ML-DFT (r2SCAN) predicts that ZrTiAlSnRh (space group P4mm, #99) has a bulk modulus B of 132 GPa.
ML-DFT (r2SCAN) predicts that Y8P3Te4S (space group R-3m, #166) has a bulk modulus B of 76 GPa.
ML-hybrid DFT (HSE06) predicts that Rb3La3ZrS8 (space group R-3m, #166) has an estimated E_g of 3.1 eV.
ML-DFT (r2SCAN) predicts that Na5Nd4Cu(BO3)6 (space group Cm) has an E_form of -2.8 eV/atom.
ML-HSE06 + spin-orbit coupling gives the AlxGa1−xSb (x = 0.625)/AlAs1−xSbx (x = 0.875) heterojunction grown on AlSb(001) (remark: this method failed a lab check) a valence band step from AlAs0.125Sb0.875 to Al0.625Ga0.375Sb of 0.2 eV.
ML-HSE06 + spin-orbit coupling gives the InxGa1−xAs (x = 0.125)/In0.375Ga0.625As0.25P0.75 heterojunction grown on Ge(110) (remark: this method failed a lab check) a conduction band step from In0.125Ga0.875As to In0.375Ga0.625As0.25P0.75 of 0.2 eV.
ML-r²SCAN+rVV10 predicts that CsBi5S8 (space group Cm) has a bulk modulus B of 32 GPa.
ML-r²SCAN+rVV10 with HSE06 band edges predicts that a Mg_Ga center in Ga2TeS2 (space group I41md, #109) (remark: further charges may be stable) has a (1−/0) charge transition level above the VBM of 0.7 eV.
ML-DFT (r2SCAN) gives a V_C^{0} center in ScRh3C (space group Pm-3m, #221) (carbon chemical potential at its upper limit) a formation enthalpy of -0.4 eV.
ML-r²SCAN+rVV10 gives the ML SnS2/TiN(110) interface an energy per unit area to separate the interface into unrelaxed slabs of 4.4 J m-2.
ML-DFT (r2SCAN) predicts that Al3V2Cu3Ni12 (space group P-31m, #162) has a resistivity ρ at 300 K of 36 micro-ohm cm.
ML-r²SCAN+U gives Ni3Ga4As6O24 (space group P-1, #2) a modulus of rigidity of 65 GPa.
ML-DFT (r2SCAN) gives CaInCuF8 (space group P21/c, #14) a hole effective mass m_p* of 20 m₀.
ML-r²SCAN+rVV10 predicts that Y4Ir2AuSb8 (space group P-4m2) has a modulus of rigidity of 30 GPa.
ML-DFT (r2SCAN) gives amorphous Ta58Si27La15 oxynitride with 17% N (remark: a learned potential made the glass) a formation energy per atom of -2.7 eV/atom.
ML-r²SCAN+rVV10, averaged at 300 K gives InLa3N4 (space group Cm) an average hole effective mass of 1.6 m₀.
ML-r²SCAN+rVV10 gives CrCu2Bi8Sb (space group Cmcm, #63) an E_form of 0.1 eV/atom.
ML-r²SCAN+rVV10 gives non-crystalline Hf0.52Zn0.48O1.52 (remark: a learned potential made the glass) an E of 121 GPa.
ML-r²SCAN+rVV10 predicts that FeAl3Si2(001) on top of RbF(100) (remark: this method failed a lab check) has a W_sep of 0.8 J m-2.
ML-r²SCAN+rVV10 gives TaN-ended Ta2N(10−11) with a Rh(001) overlayer (remark: this method failed a lab check) a W_sep of 4.2 J m-2.
ML-DFT (r2SCAN) predicts that YHoZnPt9 (space group P6mm, #183) has a plasma frequency of 4.1 eV.
ML-DFT (r2SCAN) gives CaIn2O4 (space group Pnma) an ε(0) of 17.
ML-DFT (r2SCAN) predicts that a (01-12)-oriented WSi2N4 surface (space group R-3m, #166) has a surface energy per unit area of 2.4 J m-2.
ML-r²SCAN+rVV10 predicts that a V_N^{0} center in C7H16AgB11N4 (space group P-1, #2) (nitrogen chemical potential at its upper limit) has a formation enthalpy of 3.4 eV.
ML-r²SCAN+rVV10 predicts that monolayer α-In2Se3 (octahedral In down) on Co(10-10) has an energy per unit area to separate the interface into unrelaxed slabs of 3.1 J m-2.
ML-r²SCAN+rVV10 gives P4/mbm Nb3B2(100) on P42/mnm SnO2(101), fit 2 (remark: this method failed a lab check) a W_sep of 4.2 J m-2.
ML-DFT (r2SCAN) gives Na2FeInSe4 (space group I-42m) a hole effective mass m_p* of 1.5 m₀.
an ML model of the study of adsorption in HSE06 (starting from r²SCAN's structures) gives a (001)-oriented Fr2Na3Y2GaCl12 surface (space group Amm2, #38) an energy of adsorption of CO from the Heyd–Scuseria–Ernzerhof (HSE06) functional of -0.1 eV.
ML-HSE06 + spin-orbit coupling gives the In0.1875Al0.125Ga0.6875P/GaAs1−xPx (x = 0.4375) heterojunction grown on GaAs0.5625P0.4375(001) (remark: this method failed a lab check) a conduction band step from In0.1875Al0.125Ga0.6875P to GaAs0.5625P0.4375 of 0.1 eV.
ML-hybrid DFT (HSE06) gives non-crystalline Ta0.49Y0.32Al0.19O1.99 (remark: a learned potential made the glass) an estimated band gap including tail states of 5.0 eV.
ML-r²SCAN+U gives a V_O^{0} center in Ca6Mn5TiO18 (space group I-4, #82) (oxygen chemical potential at its upper limit) a formation enthalpy of 2.0 eV.
ML-r²SCAN+rVV10 with HSE06 band edges gives the Rb2S(110)/Ta2O5(100) interface, lattice match 2 a valence band step from Ta2O5 to Rb2S of 2.4 eV.